crystal & functional & remark & W$_{sep}$ [J m⁻²] \\
\hline
mercuric iodide (001) covered by strontium fluoride (110) & ML-r2SCAN+rVV10 & this method failed a lab check & 0.2 \\